Estimated by a model fitted to DFT

With estimated HSE06, we obtain for the 1NN complex of Cl occupying one C site with one Be atom in an interstitial position in 4H-SiC a binding energy (positive if they attract) (Cl_C(0) + Be_i(0) → Cl_C–Be_i(0)) of 1.28 eV.